Estimates from a network trained on simulations for possibly hypothetical materials (not first-principles results):

crystal  symmetry  method  elastic shear modulus [GPa]
Gd4O4S3  Amm2, No. 38  ML-r2SCAN+rVV10  45.6